ML-DFT-HSE06 gives TaPdAs2Te7 in P21 an estimated band gap of 0.00 eV.

ML-HSE06 with spin-orbit coupling predicts that Ba3 Ge4 Se1 in #140 has an estimated band gap of 0.78 eV.

ML-DFT-HSE06 predicts that Cs2AuIF8 in Immm has an estimated band gap of 3.73 eV.

ML-DFT-HSE06 predicts that C5H13ClN2O in #4 has an estimated band gap of 6.72 eV.

ML-DD-RSH-CAM with spin-orbit coupling gives O3 Rb1 Ta1 in #12 an estimated band gap of 7.02 eV.

ML-DFT-HSE06 gives Bi8 Lu6 Mg3 Yb3 in #220 an estimated band gap of 0.15 eV.

ML-DFT-HSE06 predicts that Ga1 O2 Sc1 Se1 in #8 has an estimated band gap of 2.75 eV.

ML-DFT-HSE06 gives NaCo2AlF8 in Cmmm an estimated band gap of 5.13 eV.

ML-DFT-HSE06 gives SrMn4H3O10 in P-1 an estimated band gap of 2.19 eV.

ML-DFT-HSE06 predicts that ordered Ba3BiSb0.5As0.5 in #14 has an estimated band gap of 1.10 eV.

ML-DFT-HSE06 predicts that Sr2ZnCdAs2Se in P2/m has an estimated band gap of 1.38 eV.

ML-DFT-HSE06 predicts that Cu2 Mg1 O6 W1 in #146 has an estimated band gap of 3.00 eV.

ML-DFT-HSE06 predicts that SrAgAlSi2S7 in P31 has an estimated band gap of 3.38 eV.

ML-DFT-HSE06 predicts that Ba3 Mn1 N8 Ta3 in #2 has an estimated band gap of 1.82 eV.

ML-DFT-HSE06 gives Li1 P1 Se4 Zn1 in #82 an estimated band gap of 2.78 eV.

ML-DFT-HSE06 predicts that SrCu2BTe4 in I-42m has an estimated band gap of 0.00 eV.

ML-DFT-HSE06 gives SrMg2Sn2O7 in Imma an estimated band gap of 3.95 eV.

ML-HSE06+D3 gives Ag1 Be1 Cu1 Ge1 Te4 in #7 an estimated band gap of 0.82 eV.

ML-DFT-HSE06 predicts that ordered Ca3PoTeSe0.5S0.5 in #194 has an estimated band gap of 2.01 eV.

ML-HSEsol gives In4 Mg1 Te7 in #4 an estimated band gap of 1.60 eV.

ML-DFT-HSE06 predicts that Ga2AlP3 in Cc has an estimated band gap of 2.25 eV.

ML-DFT-HSE06 predicts that GaBP3 in Pnma has an estimated band gap of 0.05 eV.

ML-DFT-HSE06 predicts that Ba2Ag5BiSe6 in C2/m has an estimated band gap of 1.50 eV.

ML-DFT-HSE06 predicts that MgZn3S4 in C2 has an estimated band gap of 3.57 eV.

ML-DFT-HSE06 gives Co1 F6 Sc1 in #225 an estimated band gap of 4.84 eV.

ML-DD-r²SCANH with spin-orbit coupling gives KTa(PO4)2 in P-3 an estimated band gap of 7.40 eV.

ML-DFT-HSE06 predicts that Mg1 N2 Pu1 in #194 has an estimated band gap of 1.20 eV.

ML-DFT-HSE06 predicts that Ba1 O7 Rb4 Si2 in #2 has an estimated band gap of 5.06 eV.

ML-DFT-HSE06 gives Br1 Cl2 Y1 in #12 an estimated band gap of 5.45 eV.

ML-DFT-HSE06 gives As1 Ga1 S2 Zn2 in #156 an estimated band gap of 1.88 eV.

ML-DFT-HSE06 predicts that LiYHgSe3 in Cmcm has an estimated band gap of 2.07 eV.

ML-HSE06+D3 gives Cd1 F48 N8 O15 P8 in #6 an estimated band gap of 4.10 eV.